Learned estimates of DFT results for real and hypothetical materials (not simulated directly).

Calculations on HfCoAu2(011) (space group Pmmn, #59) with ML-r²SCAN yield a work function of 4.67 eV. Calculations on Nb(110) on Ti-ended Ti2AlC(0001) (211 MAX structure) with ML-r2SCAN+rVV10 (remark: this method failed a lab check) yield a work of separation of 4.56 J/m².